* amorphous Sn0.33Sr0.32Ge0.31In0.04O1.66: ML-r2SCAN+rVV10 (remark: a learned potential made the glass) formation energy per atom -2.2 eV atom⁻¹